interface of MgS with AlAsP (P content 87.5%), pseudomorphic on Si(001)
functional: ML-HSE06 with spin–orbit coupling
remark: this method failed a lab check
conduction band offset (AlAs0.125P0.875 relative to MgS): -0.49 eV

interface of Al0.875Ga0.125As0.625P0.375 with InGaAs (In content 62.5%), pseudomorphic on InP(001)
functional: ML-HSE06 with spin–orbit coupling
remark: this method failed a lab check
conduction band offset (In0.625Ga0.375As relative to Al0.875Ga0.125As0.625P0.375): -0.55 eV